Tl5Se2Cl (space group P4/ncc, tetragonal) | ML-hybrid DFT (HSE06) | estimated band gap 0.7 eV
MoTl3OF5 (space group P1, triclinic) | ML-r2SCAN+U | shear modulus 9 GPa
Ba4AuCu (space group Cm) | ML-DFT (r2SCAN) | estimated band gap 0.0 eV
Ag2Sc6CO (space group Fm-3m, cubic) | ML-DFT (r2SCAN) | plasma frequency 2.3 eV